We used a machine-learned model to estimate what the named method would give for every value below; these are not calculations or measurements. Some random noise has been added.

With exchange and correlation described by ML-estimated r2SCAN, the interfacial segregation energy for Zn at an interstitial site at the Si(001) face beneath a layer of YIn3 (relaxed from COD 1539399) (remark: an idealized interface) is -1.9 eV.
Q: What is the ML-estimated r2SCAN minimum segregation energy (interface minus semiconductor interior, at the most favourable site) for Zn substituting for Si located at the Si(001)/amorphous Al2Mg2O5 boundary (remark: an idealized interface; a learned potential made the glass)? A: about -0.1 eV.
The interface segregation energy obtained with ML-estimated r2SCAN for one Bi atom in place of a host Si atom at the boundary between Si(110) and a film of Al (remark: an idealized interface) is about -1.50 eV.
With ML-estimated r2SCAN, the bulk-to-interface segregation energy for interstitial Co at an interface site in the Sn/Si(111) stack (remark: an idealized interface) is -1.24 eV.
